Values estimated by a neural network for real and hypothetical materials (not first-principles results).

We ran ML-DFT-r2SCAN on the Hf impurity in Ag at T = 750 K and found that its free energy of segregation to grain boundaries is -0.08 eV.
When the F impurity in Ag at T = 800 K is calculated with ML-DFT-r2SCAN, the free energy of segregation to grain boundaries is -0.59 eV.
We ran ML-DFT-r2SCAN on the Sn impurity in Rh at T = 450 K and found that its free energy of segregation to grain boundaries is -0.56 eV.
When the Sc impurity in Ru at T = 550 K is calculated with ML-DFT-r2SCAN, the free energy of segregation to grain boundaries is -0.57 eV.
We ran ML-DFT-r2SCAN on the Mn impurity in Cu at T = 850 K and found that its free energy of segregation to grain boundaries is -0.23 eV.
We ran ML-DFT-r2SCAN on the Nb impurity in Pt at T = 450 K and found that its free energy of segregation to grain boundaries is -0.08 eV.
When Mo solute in hcp Co at 900 K is calculated with ML-DFT-r2SCAN, the free energy of segregation to grain boundaries is -0.25 eV.
We ran ML-DFT-r2SCAN on the Y impurity in W at T = 600 K and found that its free energy of segregation to grain boundaries is -1.87 eV.
When the Zn impurity in W at T = 600 K is calculated with ML-DFT-r2SCAN, the free energy of segregation to grain boundaries is -0.91 eV.
We ran ML-DFT-r2SCAN on the Re impurity in Pd at T = 400 K and found that its free energy of segregation to grain boundaries is -0.19 eV.
We ran ML-DFT-r2SCAN on Sn in Ta at 750 K and found that its free energy of segregation to grain boundaries is -0.43 eV.
We ran ML-DFT-r2SCAN on the Mn impurity in Al at T = 550 K and found that its free energy of segregation to grain boundaries is -0.10 eV.
When Mn in Ag at 900 K is calculated with ML-DFT-r2SCAN, the free energy of segregation to grain boundaries is -0.01 eV.
We ran ML-DFT-r2SCAN on N solute in hcp Co at 500 K and found that its free energy of segregation to grain boundaries is -0.55 eV.
We ran ML-DFT-r2SCAN on I in Al at 550 K and found that its free energy of segregation to grain boundaries is -1.79 eV.
When the Mg impurity in Cu at T = 600 K is calculated with ML-DFT-r2SCAN, the free energy of segregation to grain boundaries is -0.46 eV.
We ran ML-DFT-r2SCAN on the Li impurity in Al at T = 500 K and found that its free energy of segregation to grain boundaries is -0.22 eV.
When the S impurity in Al at T = 550 K is calculated with ML-DFT-r2SCAN, the free energy of segregation to grain boundaries is -1.06 eV.
We ran ML-DFT-r2SCAN on the P impurity in Ni at T = 550 K and found that its free energy of segregation to grain boundaries is -1.05 eV.
We ran ML-DFT-r2SCAN on the Na impurity in Al at T = 700 K and found that its free energy of segregation to grain boundaries is -0.77 eV.
When Sn in Cu at 700 K is calculated with ML-DFT-r2SCAN, the free energy of segregation to grain boundaries is -0.61 eV.
When the Bi impurity in Ag at T = 800 K is calculated with ML-DFT-r2SCAN, the free energy of segregation to grain boundaries is -0.31 eV.
We ran ML-DFT-r2SCAN on the Br impurity in Cu at T = 500 K and found that its free energy of segregation to grain boundaries is -1.15 eV.
When the Sn impurity in Co at T = 900 K is calculated with ML-DFT-r2SCAN, the free energy of segregation to grain boundaries is -0.63 eV.
When the Be impurity in Cu at T = 900 K is calculated with ML-DFT-r2SCAN, the free energy of segregation to grain boundaries is -0.39 eV.
We ran ML-DFT-r2SCAN on the Sn impurity in Ti at T = 800 K and found that its free energy of segregation to grain boundaries is -0.23 eV.
We ran ML-DFT-r2SCAN on the Cl impurity in W at T = 600 K and found that its free energy of segregation to grain boundaries is -2.81 eV.
We ran ML-DFT-r2SCAN on the Ca impurity in Cu at T = 850 K and found that its free energy of segregation to grain boundaries is -1.33 eV.
We ran ML-DFT-r2SCAN on the Li impurity in Au at T = 600 K and found that its free energy of segregation to grain boundaries is -0.08 eV.
When the Bi impurity in Ag at T = 700 K is calculated with ML-DFT-r2SCAN, the free energy of segregation to grain boundaries is -0.32 eV.
When Te solute in hcp Co at 700 K is calculated with ML-DFT-r2SCAN, the free energy of segregation to grain boundaries is -0.76 eV.
When the Be impurity in Cu at T = 700 K is calculated with ML-DFT-r2SCAN, the free energy of segregation to grain boundaries is -0.40 eV.